README: all listed values are machine-learned estimates of what the stated method would give and should not be cited as calculations or measurements. Some random noise has been added.

ML-estimated r2SCAN puts the interfacial dopant segregation energy for an interstitial Mo atom at the interface that Si(111) forms with TiCr2 (relaxed from COD 1525361) (remark: an idealized interface) at -2.3 eV.
With ML-estimated r2SCAN, the segregation energy (negative when the best interface site is more stable than a site inside the semiconductor) for an interstitial Zn atom at the interface of SiGe(001) with an overlayer of CoSi (FeSi type) (remark: an idealized interface) is -2.3 eV.
For reference, the ML-estimated r2SCAN segregation energy (minimum dopant energy over interface sites minus its energy within the semiconductor) for a single C atom replacing Si placed at the HfW2-on-Si(110) interface (remark: an idealized interface) is -1.7 eV.
Checked the ML-estimated r2SCAN interfacial dopant segregation energy for the Sc5Si3 (Mn5Si3 type)/Si(111) interface with interstitial Fe (remark: an idealized interface) and got -2.91 eV.
The table lists the ML-estimated r2SCAN interfacial segregation energy for a single Pd interstitial at the buried interface of amorphous Ga2O3-covered Si(001) (remark: an idealized interface; a learned potential made the glass) as about -0.95 eV.
When a single H interstitial at an interface site in the Bi (arsenic type)/Ge(001) stack (remark: an idealized interface) is treated with ML-estimated r2SCAN, the interface segregation energy (referenced to the dopant inside the semiconductor, negative if the best interface site attracts it) is -0.6 eV.
Checked the ML-estimated r2SCAN segregation energy (best interface site versus semiconductor bulk, negative values favour pile-up) for Ti3Rh5 on Si(111) with substitutional Mg at the interface (remark: an idealized interface) and got -3.06 eV.
With exchange and correlation described by ML-estimated r2SCAN, the bulk-to-interface segregation energy for one Cl atom in an interstitial position where Ir2Si (Co2Si type) meets Si(110) (remark: an idealized interface) is -2.2 eV.
The segregation energy (final minus initial energy as the dopant leaves the semiconductor interior for the best interface site) that ML-estimated r2SCAN assigns to an interface between Ta (bcc) and SiGe(110) containing Ni at an interstitial site (remark: an idealized interface) is about -1.97 eV.
Density functional theory with ML-estimated r2SCAN puts the segregation energy (best interface site versus semiconductor bulk, negative values favour pile-up) for a single C interstitial sitting between the MoAl5 (relaxed from COD 1522874) film and the Ge(111) surface (remark: an idealized interface) at about -2.87 eV.
Using ML-estimated r2SCAN, we find that the dopant segregation energy (positive if the dopant prefers the semiconductor interior to every interface site) for a single B atom replacing Si located at the SiGe(001)/amorphous Ti0.6Zn0.4O1.6 boundary (remark: an idealized interface; a learned potential made the glass) is -0.45 eV.
Our ML-estimated r2SCAN estimate of the segregation energy per dopant atom for N at an interstitial site at the interface of Yb (fcc) on Si(111) (remark: an idealized interface) is about -2.5 eV.
The entry for Ti at an interstitial site at the buried interface of Sc-covered Ge(001) (remark: an idealized interface) records the ML-estimated r2SCAN solute segregation energy (energy with the dopant at its preferred interface site less that with it in the semiconductor) as -1.5 eV.
The ML-estimated r2SCAN result for the interface segregation energy (referenced to the dopant inside the semiconductor, negative if the best interface site attracts it) of an interstitial S atom at the interface of Ge(111) with an overlayer of Y (remark: an idealized interface) is about -4.60 eV.
